Formula & Symmetry & System & Theory & Remark & Result \\
\hline
GaSb$_{0.3125}$As$_{0.6875}$/Ga$_{0.5}$In$_{0.5}$P heterostructure, pseudomorphic on GaAs(001) & - & - & ML-HSE06 + SOC & this method failed a lab check & VBO (GaAs$_{0.6875}$Sb$_{0.3125}$ − In$_{0.5}$Ga$_{0.5}$P) 0.94 eV \\
InVO4 & Cmcm & V on In's site & ML-r2SCAN with HSE06 band edges & further charges may be stable & (0/−) acceptor level above the valence band 3.97 eV \\
amorphous Ge25Ga11Si54S10 & - & - & ML-DFT-HSE06 & a learned potential made the glass & predicted band gap excluding tail states 1.92 eV \\
β-Al$_{1.25}$In$_{0.5}$Ga$_{0.25}$O$_3$/β-Al$_{0.5}$In$_{0.25}$Ga$_{1.25}$O$_3$ heterostructure, pseudomorphic on β-AlIn$_{0.25}$Ga$_{0.75}$O$_3$($\bar{2}$01) & - & - & an ML model of a dielectric-dependent hybrid + SOC & this method failed a lab check & CBO (β-Al$_{0.5}$In$_{0.25}$Ga$_{1.25}$O$_3$ − β-Al$_{1.25}$In$_{0.5}$Ga$_{0.25}$O$_3$) -0.34 eV \\
RbBa$_2$P$_5$O$_{15}$ & #7 & - & ML-DFT-r2SCAN & - & predicted band-gap energy 6.03 eV \\
Ir & #225 & Rh as a dilute alloying solute & ML-DFT-r2SCAN & - & E$_{sol}$ relative to the pure solute element -0.09 eV \\
Ba2Ca2U5O17 & Pnma & at 300 K & ML-r2SCAN+U & - & isotopically pure lattice thermal conductivity 2.09 W/m·K \\
monolayer Bi$_2$Se$_3$ supported on TiTe$_2$ & - & - & ML-r2SCAN+rVV10 & - & unrelaxed separation energy per unit area 0.25 J/m^2 \\
BeZn$_4$Cd$_3$Se$_2$S$_6$ & #9 & at 300 K & ML-r2SCAN+rVV10 & - & isotopically pure lattice thermal conductivity 6.2 W/m·K \\
amorphous SiO$_2$/HfO$_2$ with a mixed-oxide dipole layer (75% Gd, 25% Ba) & - & - & ML-DFT-r2SCAN & a learned potential made the glass; this method failed a lab check; the HfO2 is largely crystalline & threshold voltage shift -0.748 V \\
ErSi on top of SiGe(110) & - & - & ML-r2SCAN with HSE06 band edges & this method failed a lab check; 4f levels left out & Φ$_{Bn}$ 0.68 eV \\
Y$_2$O$_3$-doped TiO$_2$ glass (1 mol% Y$_2$O$_3$) & - & - & ML-r2SCAN+rVV10 & a learned potential made the glass & E$_{form}$ -3.29 eV/atom \\
TiZnGe & P4/nmm & Ge and Ti on each other's sites, charge: 0 & ML-DFT-r2SCAN & - & antisite pair formation energy (nearby sites) 2.99 eV \\
NiO3P & Imma & - & ML-r2SCAN+U & - & bulk modulus B 127 GPa \\
Ba3Ti2O7 & I4/mmm & - & ML-GW (G₀W₀@r2SCAN) & - & predicted band-gap energy 3.66 eV \\
WO$_3$-SiO$_2$-HfO$_2$ glass (33 mol% SiO$_2$ and 27 mol% HfO$_2$, balance WO$_3$) & - & - & ML-r2SCAN with HSE06's shift & a learned potential made the glass; this method failed a lab check & predicted Tauc bandgap E$_g$ 4.35 eV \\
KAg$_2$AsSe$_3$S & #12 & - & ML-r2SCAN+rVV10 & - & predicted band-gap energy 0.35 eV \\
PbGe$_{0.75}$Ti$_{0.25}$O$_3$/NaSbO$_3$ heterostructure, pseudomorphic on PbTiO$_3$(001) & - & - & an ML model of a dielectric-dependent hybrid + SOC & this method failed a lab check & VBO (PbTi$_{0.25}$Ge$_{0.75}$O$_3$ − NaSbO$_3$) 1.57 eV \\
Ti$_3$Al(10$\bar{1}$0) covered by Ga$_2$AsP(112) [zincblende (110)], coincidence cell 2 & - & - & ML-r2SCAN+rVV10 & this method failed a lab check & interfacial work of separation 2.76 J/m^2 \\
Ba2LaRuO6 & R-3 & Dy on Ru's site & ML-r2SCAN with HSE06 band edges & further charges may be stable; 4f levels left out & (+/0) donor level above the valence band 0.58 eV \\
Y$_{15}$Bi$_4$Ca$_5$AsSe$_{15}$ & #166 & - & ML-r2SCAN+rVV10 & - & shear elastic modulus 41.7 GPa \\
film of Ni(001) on CaF$_2$(110) & - & - & ML-r2SCAN+rVV10 with HSE06 band edges & - & Φ$_{Bn}$ 4.11 eV \\
P & Cmce & dilute Ni solute & ML-r2SCAN+rVV10 & - & E$_{sol}$ relative to the pure solute element 0.77 eV \\
Zr$_3$Cu$_5$ & #139 & - & ML-DFT-r2SCAN & - & Drude plasma frequency 2.99 eV \\